Estimated by a model fitted to DFT

According to ML-predicted r2SCAN+rVV10, Ga(010) on AlPO4(10−12) (berlinite structure) (remark: this method failed a lab check: a work of adhesion's change between two substrates) has an ideal work of separation (W_sep) of 0.45 J/m².
At the ML-predicted r2SCAN+rVV10 level, Ce(001)/MoB(110) (α-MoB type) (remark: this method has passed no lab check, and failed one on pairs that react) shows an ideal work of separation (W_sep) of 3.29 J/m².
According to ML-predicted r2SCAN+rVV10, a Hf2N2S(0001)/LuVO4(100) junction has a separation work of 1.02 J/m².
At the ML-predicted r2SCAN+rVV10 level, Re(0001)/LaAlO3(11−20) (rhombohedral perovskite type) (remark: this method failed a lab check: a work of adhesion's change between two substrates) shows an ideal work of separation (W_sep) of 1.48 J/m².